# A fitted model's guesses for materials that may not exist

Calculations on rhombohedral SnVO<sub>2</sub> in R-3m with ML-r²SCAN yield a shear modulus of elasticity of 60 GPa.
Calculations on TiN (001)/TiSi-terminated Mn5Si3-type Ti<sub>5</sub>Si<sub>3</sub> (0001) with ML-r2SCAN+rVV10 (remark: this method failed a lab check) yield an interfacial cleavage energy of 2.0 J m-2.
With ML-r2SCAN+rVV10, we obtain for TiAl (101)/B-terminated aluminium diboride-type TiB<sub>2</sub> (0001) (remark: this method failed a lab check) an interfacial cleavage energy of 5.4 J m-2.
Calculations on tetragonal YSc<sub>2</sub>Al in P4/mmm with ML-GGA-PBEsol yield a predicted band-gap energy of 0.0 eV.
Calculations on amorphous Ta43Hf26B24Al7 oxide with ML-r2SCAN+rVV10 (remark: a learned potential made the glass) yield a ρ of 6.7 g/cm^3.
Calculations on Na2HfGeO5 in P21/c with ML-r2SCAN+rVV10 yield a K<sub>0</sub> of 95 GPa.
With ML-r2SCAN+rVV10, we obtain for non-crystalline Al<sub>2</sub>O<sub>3</sub>-ZrO<sub>2</sub>-HfO<sub>2</sub> (molar ratio 27.4:42:30.6) (remark: a learned potential made the glass) a formation energy per atom of -3.5 eV per atom.
Calculations on monoclinic Fe<sub>3</sub>Ge<sub>2</sub>Si in P2<sub>1</sub>/c with ML-GGA-PBEsol yield an enthalpy of formation of -0.3 eV per atom.
Calculations on a missing F atom (V<sub>F</sub>) in monoclinic ZnAu<sub>2</sub>F<sub>8</sub> in P2<sub>1</sub>/c with ML-HSE06 (remark: further charges may be stable) yield a (+/0) donor level above the valence band of 1.3 eV.
Calculations on rhombohedral SnB<sub>3</sub>O<sub>6</sub> in R3 with ML-r²SCAN yield an enthalpy of formation of -2.3 eV per atom.
Calculations on non-crystalline WO<sub>3</sub>-Al<sub>2</sub>O<sub>3</sub>-ZnO (molar ratio 68.6:18.3:13) with ML-r2SCAN+rVV10 (remark: a learned potential made the glass) yield a ρ of 5.1 g/cm^3.
With ML-r²SCAN, we obtain for trigonal AlSnF<sub>7</sub> in P3<sub>1</sub>21 an electronic part of the relative permittivity (ε<sub>el</sub>) of 2.1.
Calculations on Li2ZrTi2H4O9 in P-3c1 with ML-HSE06, on the structure from r2SCAN yield an ε<sub>∞</sub> (HSE06) of 3.6.
With ML-r2SCAN+U+rVV10 and HSE06, we obtain for triclinic K<sub>2</sub>Mn(SO<sub>4</sub>)<sub>2</sub>·2H<sub>2</sub>O in P-1 an electronic part of the relative permittivity (ε<sub>el</sub>) of 2.3.
With ML-DD-RSH-CAM, we obtain for Pm on Li's site in Li6NBr3 in Ibca (remark: further charges may be stable; 4f levels left out) a (+/0) donor level above the valence band of 4.0 eV.
Calculations on SrLa2MnO6 in P21/c with ML-HSE06 yield an electronic part of the relative permittivity (ε<sub>el</sub>) of 4.6.